compound & space group & system & functional & remark & result \\
\hline
BiCu2Ga2Te2 & P31m & - & ML-r2SCAN+rVV10 & - & formation energy -0.10 eV per atom \\
Hf-B-O-N glass (cation ratio Hf:B = 84:16, N/(N+O) = 0.08) & - & - & ML-r2SCAN+rVV10 & a learned potential made the glass & Young's modulus 143 GPa \\
Mg2OS & R-3m & (10-17) surface plane & ML-r2SCAN+rVV10 & - & ionization energy 5.34 eV \\
β-(Al0.375Ga0.625)2O3/β-Al0.5In0.25Ga1.25O3 heterojunction on β-Al0.5Ga1.5O3(001) & - & - & an ML model of a dielectric-dependent hybrid + SOC & this method failed a lab check & hole barrier from the first layer into the second -0.14 eV \\
Co2RhSr2 & R-3m & - & ML-r2SCAN meta-GGA & - & predicted band gap 0.00 eV \\
ZnSrLiNaAs2 & P3m1 & - & ML-r2SCAN+rVV10 & - & bulk modulus 46.3 GPa \\
Cd3Al5KGe4As10 & P1 & (-132) surface plane, from the bulk band edges & ML-HSE06 hybrid DFT & - & ionization energy 4.79 eV \\
F-43m ZnSe(110) on I4/mcm CuAl2(110) & - & - & ML-r2SCAN+rVV10 & this method failed a lab check & work of separation 1.01 J/m² \\
KTaO3/PbHf0.25Sn0.75O3 heterojunction on Ca0.5Pb0.5HfO3(001) & - & - & an ML model of a dielectric-dependent hybrid + SOC & this method failed a lab check & hole barrier from the first layer into the second -0.60 eV \\
zincblende MgTe & - & nitrogen dopant on a tellurium site (N_Te) & ML-r2SCAN with HSE06 band edges & further charges may be stable & transition level above valence band (+1/0) 0.41 eV \\
VSb2/O-terminated diamond(001) interface & - & - & ML-r2SCAN with HSE06 band edges & this method failed a lab check & electron barrier 3.02 eV \\
MgIrZn2 & Cmcm & - & ML-r2SCAN meta-GGA & - & predicted band gap 0.00 eV \\
Pd(111) on CaTiO3(100) (orthorhombic perovskite structure) & - & - & ML-r2SCAN+rVV10 & this method failed a lab check & work of separation 1.09 J/m² \\
monolayer MoSe2 on 1T-TaS2 & - & - & ML-r2SCAN+rVV10 & - & unrelaxed work of separation 0.34 J/m² \\
Al2Cs2Sb2O7 & P-3m1 & absolute temperature 300 K & ML-r2SCAN meta-GGA & - & isotopically pure lattice thermal conductivity 2.59 W/(m K) \\
V2CuSrO7 & Pnma & interchange of one Cu atom and one V atom, charge: 0 & ML-r2SCAN meta-GGA & - & energy to exchange two nearby atoms 2.75 eV \\
AlGaAs (50% Al)/InGaP (43.75% In) heterojunction on GaAs(001) & - & - & ML-HSE06 + SOC & this method failed a lab check & hole barrier from the first layer into the second 0.19 eV \\
WLiCsO4 & Cc & oxygen diffusion via vacancies, ion charge: -2, path: the easiest & ML-r2SCAN on a learned potential's paths & - & migration barrier 0.52 eV \\
AgNbLa2 & P2_1/c & - & ML-HSE06 hybrid DFT & - & predicted band gap 0.00 eV \\
MoVTe4 & P-6m2 & (0001) surface plane, from the bulk band edges & ML-HSE06 hybrid DFT & - & ionization energy 5.10 eV \\
Ru2B3/AlGaAs2(110) interface & - & - & ML-r2SCAN meta-GGA & - & interface energy 1.22 J/m² \\
InGaAs (81.25% In)/In0.625Al0.1875Ga0.1875As heterojunction on GaSb(110) & - & - & ML-HSE06 + SOC & this method failed a lab check & electron barrier from the first layer into the second 0.17 eV \\
AuCo3Zn9MgBa4 & P2_1/m & - & ML-r2SCAN meta-GGA & - & predicted band gap 0.00 eV \\
CdSe/GaAsSb (25% Sb) heterojunction on ZnTe(001) & - & - & ML-HSE06 + SOC & this method failed a lab check & electron barrier from the first layer into the second 0.10 eV \\
GaNaGe2O6 clinopyroxene & - & - & ML-r2SCAN meta-GGA & - & mean lattice thermal conductivity with one isotope of each element at 300 K by the Boltzmann equation in r2SCAN 3.8 W/(m K) \\
Sn2Er2BaO17 & C2 & - & ML-r2SCAN+rVV10 & - & formation energy -1.61 eV per atom \\
Sc11GaP12C24 & Pm & - & ML-HSE06 hybrid DFT & - & predicted band gap 0.26 eV \\
Sn3InPt4Ba2 & P-4m2 & - & ML-r2SCAN meta-GGA & - & predicted band gap 0.00 eV \\
AlBiHfOx glass (Al:Bi:Hf = 44:36:20) & - & - & ML-r2SCAN with HSE06's shift & a learned potential made the glass; this method failed a lab check & predicted Tauc gap 3.82 eV \\
InAlAs (50% In)/InP heterojunction on In0.8125Al0.1875As(001) & - & - & ML-HSE06 + SOC & this method failed a lab check & electron barrier from the first layer into the second -0.18 eV \\
SiSrYOx glass (Si:Sr:Y = 49:29:22) & - & - & an ML model of a learned potential & - & density 3.69 g/cm³ \\
Ti7ZrRa8O24 & I4mm & neutral zirconium monovacancy (V_Zr), Zr-rich conditions & ML-r2SCAN meta-GGA & - & formation energy 14.61 eV \\